Estimates, from a fitted model

Table. ML-estimated energy gap [eV].
ZnCu2SiO4: 2.5
Ca3BiRu2S9: 0.64
Hf0.06Zr0.94S5: 1.5
CsZn2Sb3S7: 2.2
Cs3Eu3Lu2CdS10: 2.0
Cs4Na2NbAgTe6: 1.6
CH2Pd0.04Te0.96: 1.6
CeClSe [#129]: 2.0
BaSc3NaS5.4Te0.6: 2.0
AgBiZr0.3La0.7S4: 1.2
CsTmMgS3: 3.7
HfK2PbS4: 1.9
Ti0.995Mn0.005O2: 3.2
Li2Be4B4O11: 8.0
NaSeO4·H2O: 4.9
Cs2BaN2Br2O6: 4.3